ML estimates (not simulated directly).

Calculations on tetragonal LaOCl(001)/cubic PbTiO3(100) with ML-r2SCAN+rVV10 (remark: this method failed a lab check) yield a separation work of 0.56 J/m2.
With ML-r2SCAN+rVV10, we obtain for cubic MgSe(100)/rhombohedral ZnSnO3(11-20) (remark: this method failed a lab check) a separation work of 1.29 J/m2.
Calculations on monoclinic Nb6C5(021)/trigonal Se(10-10) with ML-r2SCAN+rVV10 (remark: this method failed a lab check) yield a separation work of 2.99 J/m2.
Calculations on Pm-3m Ni3Si(111) on I41/amd Sn(100) with ML-r2SCAN+rVV10 (remark: this method failed a lab check) yield a separation work of 2.35 J/m2.
Calculations on P-3m1 Ho2O2Se(0001) on C2/m In2Ge2O7(010) with ML-r2SCAN+rVV10 (remark: this method failed a lab check) yield a separation work of 1.57 J/m2.
Calculations on hexagonal AlN(10-10)/antifluorite Rh2P(111) with ML-r2SCAN+rVV10 (remark: this method failed a lab check) yield a separation work of 2.13 J/m2.
Calculations on fcc Au(111)/fcc Cu(100) with ML-r2SCAN+rVV10 (remark: this method failed a lab check) yield a separation work of 2.92 J/m2.
With ML-r2SCAN+rVV10, we obtain for orthorhombic SrH2(100)/orthorhombic Ag2BaSnSe4(001) (remark: this method failed a lab check) a separation work of 0.72 J/m2.
With ML-r2SCAN+rVV10, we obtain for rhombohedral IrF3(10-14)/rhombohedral KYS2(10-11) (remark: this method failed a lab check) a separation work of 2.06 J/m2.
Calculations on body-centered tetragonal In(110)/cubic NbO(100) with ML-r2SCAN+rVV10 (remark: this method failed a lab check) yield a separation work of 2.37 J/m2.
With ML-r2SCAN+rVV10, we obtain for P-3m1 SrMg2Bi2(10-11) on R-3c AlF3(01-12) (remark: this method failed a lab check) a separation work of 0.53 J/m2.
Calculations on TaN(10-11) [P-6m2]/hexagonal MnBi(10-11) with ML-r2SCAN+rVV10 (remark: this method failed a lab check) yield a separation work of 3.02 J/m2.